Estimates for ideal, clean interfaces

TiO2-terminated cubic perovskite-structured BaTiO3(001) with a K(110) overlayer
functional: surrogate r2SCAN+rVV10
remark: this method failed a lab check: a work of adhesion's change between two substrates
work of separation (WoS): 1.3 J/m^2